To the reader: each result here is what a machine-learned model estimates the named functional would give, not a calculation or measurement. Some random noise has been added.

The surrogate r²SCAN+rVV10 result for the relaxed work of separation of baddeleyite-structured ZrO2(-111) covered first with silicon at an areal density of 7.9 nm^-2 and then with Ag(001) (remark: this method failed a lab check: a work of adhesion's change between two substrates) is 1.02 J/m^2.
Next is the interface between W(110) and polar orthorhombic hafnia-structured HfO2(210) containing hydrogen at 3/4 monolayer coverage (remark: this method failed a lab check: a work of adhesion's change between two substrates), where surrogate r²SCAN+rVV10 puts the separation energy per unit area (after relaxation, impurity kept on the side that minimizes the energy) at 1.2 J/m^2.
The work of separation (relaxed, with the impurity staying on whichever surface gives the lower energy) that surrogate r²SCAN+rVV10 assigns to a layer of Rh(001) on a substrate of LaPO4(010) with 0.33 ML of aluminum sandwiched between them (remark: this method failed a lab check: a work of adhesion's change between two substrates) is 1.2 J/m^2.
This section concerns the Ag(111)/W2C(111) boundary decorated with oxygen at 7.1 atoms per nm² (remark: not checked against measurements), whose work of adhesion (energy per area to part the interface into relaxed surfaces, leaving the impurity where the energy is lower) in surrogate DFT-r2SCAN is 0.2 J/m^2.
Surrogate DFT-r2SCAN puts the work of adhesion (energy per area to part the interface into relaxed surfaces, leaving the impurity where the energy is lower) for a film of Pd(111) on C-terminated WC(0001) with 6.8 atoms of boron per square nanometre at the interface (remark: not checked against measurements) at 2.16 J/m^2.
For the Rh(111)/CaCO3(10-14) interface with sulfur at an areal density of 7.5 nm^-2 (remark: this method failed a lab check: a work of adhesion's change between two substrates), we find the surrogate r²SCAN+rVV10 relaxed work of separation (cost per unit area of detaching the film, with the impurity on the more favourable face) to be 0.4 J/m^2.
The surrogate r²SCAN+rVV10 functional places the work of separation for the interface between Al(111) and β-silicon nitride-structured Si3N4(10-10) containing sulfur at a dose of 1.0e15 cm^-2 (remark: this method failed its lab check) at about 1.98 J/m^2.
Applied to Mo(110)/Sr-terminated SrHfO3(101) with 4.5 atoms/nm² of fluorine between film and substrate (remark: not checked against measurements), surrogate DFT-r2SCAN gives the relaxed adhesion energy (work per area to split the interface, minimized over which surface keeps the impurity) as about 0.8 J/m^2.
The predicted relaxed adhesion energy (work per area to split the interface, minimized over which surface keeps the impurity) for Sn(100) on YF3(001) with 10.3 atoms of oxygen per square nanometre between them (remark: this method failed a lab check: a work of adhesion's change between two substrates), using surrogate r²SCAN+rVV10, is 0.8 J/m^2.
Our surrogate r²SCAN+rVV10 estimate of the separation energy per unit area (after relaxation, impurity kept on the side that minimizes the energy) for tetragonal zirconia-structured ZrO2(101) coated with Mo(110), with a sheet density of 2.9e14 carbon atoms per cm² at the boundary (remark: this method failed a lab check: a work of adhesion's change between two substrates) is 1.6 J/m^2.
Within the surrogate DFT-r2SCAN approximation, the relaxed separation work (lower of the values for leaving the impurity on the film or on the substrate) for Al(111) on TaSi2(11-21) with 8.7 sulfur atoms per square nanometre trapped beneath the film (remark: not checked against measurements) takes the value 0.9 J/m^2.
Method: surrogate r²SCAN+rVV10; property: work of separation; structure: NiAl(110) deposited over a sheet density of 1.1e15 boron atoms per cm² on Si-terminated CoSi(111) (remark: this method has passed no lab check, and failed one on pairs that react); value: 3.0 J/m^2.
